Task: estimate the ML-HSE06 + spin-orbit coupling result for the In$_{0.3125}$Ga$_{0.6875}$N/Al$_{0.0625}$Ga$_{0.9375}$N interface, strained to In$_{0.0625}$Al$_{0.9375}$N (10−10) (remark: this method failed a lab check).
Answer: CBO (second layer − the first layer) 0.9 eV

Q: What does ML-HSE06 + spin-orbit coupling give for In0.6875Ga0.3125As/In0.5625Al0.4375P on AlAs(001) (remark: this method failed a lab check)?
A: The CBO (second layer − the first layer) is 0.8 eV.

Q: What does ML-HSE06 + spin-orbit coupling give for the AlAs$_{0.625}$P$_{0.375}$/Al$_{0.0625}$Ga$_{0.9375}$As$_{0.75}$Sb$_{0.25}$ interface, strained to Al$_{0.375}$Ga$_{0.625}$As (001) (remark: this method failed a lab check)?
A: The CBO (second layer − the first layer) is 0.2 eV.

Q: What does ML-HSE06 + spin-orbit coupling give for In0.4375Al0.125Ga0.4375As/In0.5Ga0.5As0.25P0.75 on InP(001) (remark: this method failed a lab check)?
A: The CBO (second layer − the first layer) is 0.2 eV.